amorphous Ta₀.₅B₀.₂₉Bi₀.₂₁O₂
functional: ML-r2SCAN+rVV10
remark: a learned potential made the glass
density: 6.7 g/cm3